formula, symmetry, system, method, diffusion barrier [eV]
RuRhAs₂, Pmn2₁, "arsenic vacancy (Vac_As) diffusion, path: the easiest", ML-r2SCAN on a learned potential's paths, 1.23
Ni₇Ga₂O₁₀, P1̄, "gallium vacancy (Vac_Ga) diffusion, ion charge: 2, path: the easiest", ML-HSE06 on a learned potential's paths, 1.67
FeCu, P4/mmm, "diffusion of interstitial copper, path: the easiest", ML-r2SCAN on a learned potential's paths, 0.12
Si₃RuO₈, Immm, "oxygen vacancy (Vac_O) diffusion, path: the easiest", ML-r2SCAN on a learned potential's paths, 1.92
Sr₂OSe, I4̄2d, "diffusion of interstitial strontium, ion charge: 2, path: the easiest", ML-r2SCAN on a learned potential's paths, 0.56
NaOCN, Cm, "sodium vacancy (Vac_Na) diffusion, ion charge: 2, path: the easiest", ML-r2SCAN on a learned potential's paths, 0.31
Ge, Fd3̄m, "diffusion of interstitial germanium, path: the easiest", ML-r2SCAN on a learned potential's paths, 0.27
Mg₂In₃Si, P4₂/mcm, "diffusion of interstitial indium, path: the easiest", ML-r2SCAN on a learned potential's paths, 0.13
Hf4MnIr3, I4/mmm, "Ir migration by the interstitial mechanism, path: the easiest", ML-r2SCAN on a learned potential's paths, 0.72
Cs₂Mo₂(SeO₃)₃F₂, Cm, "fluorine vacancy (Vac_F) diffusion, ion charge: -1, path: the easiest", ML-HSE06 on a learned potential's paths, 0.85
Bi2Se2Te, Pnnm, "Se migration by the vacancy mechanism, charge: -2, path: the easiest", ML-r2SCAN on a learned potential's paths, 0.77
PbSn₃O₄, Pm3̄m, "tin vacancy (Vac_Sn) diffusion, ion charge: 2, path: the easiest", ML-HSE06 on a learned potential's paths, 0.87
Sr₅Sb₃F, I4/mcm, "fluorine vacancy (Vac_F) diffusion, ion charge: -1, path: the easiest", ML-HSE06 on a learned potential's paths, 2.14
NbOI₃, C2, "iodine vacancy (Vac_I) diffusion, ion charge: 2, path: the easiest", ML-r2SCAN+rVV10 on a learned potential's paths, 0.76
SrSnSi3O9, P-6c2, "Sr migration by the vacancy mechanism, charge: 2, path: the easiest", ML-r2SCAN on a learned potential's paths, 1.87
MoSe₄, P2₁, "selenium vacancy (Vac_Se) diffusion, ion charge: 3, path: the easiest", ML-HSE06 on a learned potential's paths, 0.77
MnNi₃, I4/mmm, "diffusion of interstitial nickel, path: the easiest", ML-r2SCAN on a learned potential's paths, 0.22
NaMnHfS4, Cm, "Hf migration by the interstitial mechanism, path: the easiest", ML-r2SCAN on a learned potential's paths, 1.35
C₁₄H₂₆N₄, P1̄, "carbon vacancy (Vac_C) diffusion, ion charge: 3, path: the easiest", ML-r2SCAN on a learned potential's paths, 1.01
La₃VO₇, P6₃, "diffusion of interstitial lanthanum, ion charge: 3, path: the easiest", ML-r2SCAN on a learned potential's paths, 0.92
Ca₈YMg₈Pd₈, R3m, "palladium vacancy (Vac_Pd) diffusion, path: the easiest", ML-r2SCAN on a learned potential's paths, 1.39
alpha-LaSc₃(BO₃)₄, -, "oxygen vacancy (Vac_O) diffusion, ion charge: -2, path: the easiest", ML-HSE06 on a learned potential's paths, 0.64
wurtzite-derived Zn₃MoN₄, -, "zinc vacancy (Vac_Zn) diffusion, ion charge: 2, path: the easiest", ML-r2SCAN on a learned potential's paths, 1.21
Sc₂Te₃, Fddd, "scandium vacancy (Vac_Sc) diffusion, ion charge: 3, path: the easiest", ML-r2SCAN+rVV10 on a learned potential's paths, 1.32
LaLuS3, Pnma, "S migration by the vacancy mechanism, charge: -2, path: the easiest", ML-r2SCAN+rVV10 on a learned potential's paths, 0.97
Sc11Zn3Ge4N3, P-62m, "Zn migration by the vacancy mechanism, path: the easiest", ML-r2SCAN on a learned potential's paths, 1.19
C₁₆H₂₄AgKN₄O₁₂, I4/m, "diffusion of interstitial silver, ion charge: 2, path: the easiest", ML-HSE06 on a learned potential's paths, 0.64
C₅H₁₁NO₂, Pnma, "diffusion of interstitial hydrogen, ion charge: 4, path: the easiest", ML-HSE06 on a learned potential's paths, 0.33
WGa₂, P6₂22, "gallium vacancy (Vac_Ga) diffusion, path: the easiest", ML-r2SCAN on a learned potential's paths, 0.55
CaTaO4, P2/c, "Ca migration by the vacancy mechanism, charge: 2, path: the easiest", ML-r2SCAN on a learned potential's paths, 1.45
Pa(SO4)2F, P-3m1, "F migration by the interstitial mechanism, charge: -1, path: the easiest", ML-r2SCAN on a learned potential's paths, 0.57
BiTh2Sn2, I4/mmm, "Sn migration by the vacancy mechanism, path: the easiest", ML-r2SCAN on a learned potential's paths, 0.74